Approximate values from a learned model for known or invented materials (not calculations):

Crystal  Space group  System  Method  Remark  Result
melt-quenched amorphous Se-Ge-As (24 at.% Ge and 15 at.% As, balance Se)  -  -  ML-r2SCAN+D3  a learned potential made the glass  ΔE_form -0.12 eV atom⁻¹
iron  Pm-3n  dilute As impurity  ML-DFT-r2SCAN  -  solution energy relative to the elemental solute -0.07 eV
TiC(100)/ML GaSe junction  -  -  ML-r2SCAN+rVV10  -  unrelaxed work of separation W_sep 0.40 J m⁻²
VSc12Li3H30  Pm  (011) surface  ML-DFT-r2SCAN  -  work function Φ 3.01 eV